Estimated by a model fitted to DFT

B27-TiB(001)/cubic GeTe(111) stack / estimated r2SCAN+rVV10 (remark: this method failed a lab check: work of separation) / work of interfacial separation: 2.29 J/m^2
fcc Co(100)/hexagonal Ti(10-10) stack / estimated r2SCAN+rVV10 / work of interfacial separation: 5.43 J/m^2
orthorhombic Pt2Ge3(100)/tetragonal Nb3Si2(110) stack / estimated r2SCAN+rVV10 / work of interfacial separation: 3.95 J/m^2
rutile IrO2(100)/rhombohedral LaAlO3(11-20) stack / estimated r2SCAN+rVV10 (remark: this method failed a lab check: work of separation) / work of interfacial separation: 3.15 J/m^2
cubic RuAl(110)/β-PbF2(110) stack / estimated r2SCAN+rVV10 (remark: this method failed a lab check: work of separation) / work of interfacial separation: 1.02 J/m^2
I-43m Pd16S7(110) on Pa-3 ZnSe2(110) / estimated r2SCAN+rVV10 (remark: this method failed a lab check: work of separation) / work of interfacial separation: 1.68 J/m^2
I41/amd Sn(110) on P6/mmm TiB2(10-11) / estimated r2SCAN+rVV10 / work of interfacial separation: 1.99 J/m^2
P-6m2 MoC(11-20) on Pm-3n Nb3Pt(110) / estimated r2SCAN+rVV10 / work of interfacial separation: 4.74 J/m^2
P63/mmc Ti2InN(0001) on R-3m CdCN2(01-12) / estimated r2SCAN+rVV10 (remark: this method failed a lab check: work of separation) / work of interfacial separation: 3.43 J/m^2
β-gallia-structured Ga2O3(100)/CuAu(101) interface / estimated r2SCAN+rVV10 (remark: this method failed a lab check: a work of adhesion's change between two substrates) / work of separation (WoS): 0.81 J/m^2
trigonal SrMg2As2(0001)/tetragonal Li2CN2(100) stack / estimated r2SCAN+rVV10 / work of interfacial separation: 0.68 J/m^2
SiO2(101) (I-42d)/rhombohedral MgTiO3(0001) stack / estimated r2SCAN+rVV10 / work of interfacial separation: 2.04 J/m^2
tetragonal TiGa3(112)/cubic KBr(100) stack / estimated r2SCAN+rVV10 (remark: this method failed a lab check: work of separation) / work of interfacial separation: 0.31 J/m^2
hexagonal ZrNi3(10-10)/orthorhombic AlGaN2(010) [wurtzite (10-10)] stack / estimated r2SCAN+rVV10 (remark: this method failed a lab check: work of separation) / work of interfacial separation: 3.2 J/m^2
hexagonal GaN(10-10)/rhombohedral LaAlO3(01-12) stack / estimated r2SCAN+rVV10 / work of interfacial separation: 1.32 J/m^2
cubic MgTe2(110)/zinc-blende BeTe(110) stack / estimated r2SCAN+rVV10 / work of interfacial separation: 0.45 J/m^2
Fm-3m Co2MnGe(100) on P4/mmm NbIr(101) / estimated r2SCAN+rVV10 / work of interfacial separation: 4.72 J/m^2
hexagonal WN(10-12)/bcc Na(110) stack / estimated r2SCAN+rVV10 / work of interfacial separation: 1.53 J/m^2
fcc Ni(111)/rhombohedral NaLuS2(10-14) stack / estimated r2SCAN+rVV10 (remark: this method failed a lab check: work of separation) / work of interfacial separation: 1.42 J/m^2
cubic ScAl3(100)/cubic ScN(100) stack / estimated r2SCAN+rVV10 (remark: this method failed a lab check: work of separation) / work of interfacial separation: 1.25 J/m^2
P63/mmc Ti2AlC(0001) on Fm-3m ScB12(110) / estimated r2SCAN+rVV10 / work of interfacial separation: 5.67 J/m^2
cubic V3Ge(111)/cubic K2PdCl6(111) stack / estimated r2SCAN+rVV10 (remark: this method failed a lab check: work of separation) / work of interfacial separation: 2.37 J/m^2
tetragonal TiSb2(101)/cementite-type Cr3C(010) stack / estimated r2SCAN+rVV10 / work of interfacial separation: 3.66 J/m^2
hexagonal Tc(0001)/orthorhombic Pd3Te2(010) stack / estimated r2SCAN+rVV10 / work of interfacial separation: 3.01 J/m^2
WO2(100)/CoAl(110) interface / estimated r2SCAN+rVV10 (remark: this method has passed no lab check, and failed one on pairs that react) / work of separation (WoS): 2.18 J/m^2
W-ended W2B(001)/Pt(001) interface / estimated r2SCAN+rVV10 (remark: this method has passed no lab check, and failed one on pairs that react) / work of separation (WoS): 6.7 J/m^2
Mo5Si3(101)/Os(0001) interface / estimated r2SCAN+rVV10 (remark: this method has passed no lab check, and failed one on pairs that react) / work of separation (WoS): 5.31 J/m^2
rock-salt LiF(100)/tetragonal AlInP2(112) [zincblende (110)] stack / estimated r2SCAN+rVV10 / work of interfacial separation: 0.43 J/m^2
monoclinic Ni5Ge3(110)/emplectite BiCuS2(001) stack / estimated r2SCAN+rVV10 (remark: this method failed a lab check: work of separation) / work of interfacial separation: 1.43 J/m^2
OsO2(101)/Tl(0001) interface / estimated r2SCAN+rVV10 (remark: this method has passed no lab check, and failed one on pairs that react) / work of separation (WoS): 1.08 J/m^2
W5Si3(101)/Sc(0001) interface / estimated r2SCAN+rVV10 (remark: this method has passed no lab check, and failed one on pairs that react) / work of separation (WoS): 4.05 J/m^2
orthorhombic Ag2O3(110)/orthorhombic Ag5SbS4(110) stack / estimated r2SCAN+rVV10 / work of interfacial separation: 1.85 J/m^2